Estimated by a model fitted to DFT

[ML-HSE06 hybrid DFT] wurtzite AlN [P63mc], Si on N's site next to Sn on Al's site (remark: shallow levels aren't counted): transition level ε(+/0) measured down from the CBM = 3.83 eV
[ML-HSE06 hybrid DFT] m-hafnium oxide, pair made of boron at the hafnium position and fluorine at the oxygen position (remark: shallow levels aren't counted): transition level ε(0/−) measured from the VBM = 4.99 eV
[ML-HSE06 hybrid DFT] alpha-alumina, pair made of iron at the aluminum position and interstitial oxygen (remark: shallow levels aren't counted): transition level ε(+/0) measured from the VBM = 1.38 eV
[ML-predicted HSE06 hybrid DFT] quartz (silica) [P3221], pair made of iron at the silicon position and the copper interstitial: pair binding energy (neutral pair from neutral constituents, isolated defects minus complex) = 5.8 eV
[ML-HSE06 hybrid DFT] GaAs (gallium arsenide), pair made of nitrogen at the arsenic position and strontium at the gallium position: pair binding energy (neutral pair from neutral constituents, isolated defects minus complex) = 0.96 eV
[ML-estimated r2SCAN meta-GGA] bulk 2H-tungsten diselenide, sulfur diffusing interstitially, neutral: migration barrier = 1.04 eV
[ML-estimated HSE06 hybrid DFT] Si (silicon), pair made of substitutional oxygen and substitutional phosphorus (remark: shallow levels aren't counted): transition level ε(+/0) measured from the VBM = 0.73 eV
[estimated HSE06 hybrid DFT] β-silicon nitride, pair made of germanium at the silicon position and tellurium at the nitrogen position: pair binding energy ((Ge_{Si}–Te_{N})⁺ from Ge_{Si}⁰ + Te_{N}⁺, isolated defects minus complex) = 0.15 eV
[estimated HSE06 hybrid DFT] bromellite (beryllium oxide), pair made of boron at the beryllium position and zirconium at the beryllium position (remark: shallow levels aren't counted): transition level ε(2+/+) measured from the VBM = 5.21 eV
[surrogate r2SCAN meta-GGA] rutile tin dioxide, V_{Sn}-mediated Y_{Sn} diffusion, -5 charge state: migration barrier = 2.78 eV
[ML-HSE06 hybrid DFT] β-gallium oxide [C2/m], pair made of bromine at the oxygen position and lithium at the gallium position: pair binding energy ((Br_{O}–Li_{Ga})⁺ from Br_{O}⁺ + Li_{Ga}⁰, isolated defects minus complex) = 1.48 eV
[ML-predicted HSE06 hybrid DFT] Ge (germanium), pair made of substitutional boron and the copper interstitial: pair binding energy (neutral pair from neutral constituents, isolated defects minus complex) = 1.13 eV
[surrogate HSE06 hybrid DFT] wurtzite GaN [P63mc], B on Ga's site next to interstitial Cu (remark: shallow levels aren't counted): transition level ε(2+/+) measured from the VBM = 0.81 eV
[ML-predicted HSE06 hybrid DFT] cubic Sc2O3 [Ia-3], As on O's site next to interstitial Cl: pair binding energy (Fermi level in the middle of the gap, isolated defects minus complex) = 1.28 eV
[surrogate HSE06 hybrid DFT] zincblende Si0.5Ge0.5, pair made of the copper interstitial and the fluorine interstitial, ordered alloy (remark: shallow levels aren't counted): transition level ε(2+/0) measured from the VBM = 0.04 eV
[surrogate HSE06 hybrid DFT] hexagonal boron nitride, pair made of gallium at the boron position and sulfur at the nitrogen position (remark: shallow levels aren't counted): transition level ε(+/0) measured from the VBM = 3.48 eV